Estimated by a model fitted to DFT

{"formula": "HfO₂ (hafnium(IV) oxide)", "sg": "Pca2₁", "case": "Lu-K pair (Lu_Hf–Kᵢ)", "xc": "ML-predicted HSE06", "binding energy (positive if they attract) (Lu_Hf(0) + K_i(+1) → Lu_Hf–K_i(+1)) [eV]": 0.18}
{"formula": "wurtzite AlN", "sg": "P63mc", "case": "B on Al's site next to interstitial Al", "xc": "ML-estimated HSE06", "binding energy (positive if they attract) (B_Al(0) + Al_i(+3) → B_Al–Al_i(+3)) [eV]": 2.08}
{"formula": "h-BN", "sg": "P63/mmc", "case": "Sb on B's site next to Ti on B's site", "xc": "ML-estimated HSE06", "binding energy (positive if they attract) (Sb_B(-1) + Ti_B(-1) → Sb_B–Ti_B(-2)) [eV]": 0.84}
{"formula": "4H-carborundum", "sg": "P6₃mc", "case": "In-Ni pair (In_C–Niᵢ)", "xc": "ML-predicted HSE06", "binding energy (positive if they attract) (between neutral defects) [eV]": 1.02}